Surrogate-model predictions for real and hypothetical materials.

When the Ba0.5Sr0.5TiO3/PbSnO3 heterojunction (substrate: BaSnO3(001)) is calculated with an ML model of a dielectric-dependent hybrid+SOC (remark: this method failed a lab check), the electron barrier from the first layer into the second is 0.11 eV.
We ran an ML model of a dielectric-dependent hybrid+SOC on the BaZrO3/KTaO3 heterojunction (substrate: YInO3(001)) (remark: this method failed a lab check) and found that its electron barrier from the first layer into the second is -1.32 eV.
When the β-Al0.25In0.25Ga1.5O3/β-Al1.5In0.5O3 heterojunction (substrate: β-Al0.25Ga1.75O3(−201)) is calculated with an ML model of a dielectric-dependent hybrid+SOC (remark: this method failed a lab check), the electron barrier from the first layer into the second is 0.88 eV.
We ran an ML model of a dielectric-dependent hybrid+SOC on BaTiO3/Sr0.5Pb0.5Hf0.75Ti0.25O3 on PbZr0.75Ti0.25O3(001) (remark: this method failed a lab check) and found that its electron barrier from the first layer into the second is 0.97 eV.